Task: estimate the ML-r²SCAN+rVV10 result for the (211) surface of La7Po8 [Fm-3m].
Answer: vacuum work function 3.13 eV

Task: estimate the ML-r²SCAN result for a (010)-oriented ZnAl2 surface [Cmcm, No. 63].
Answer: vacuum work function 4.31 eV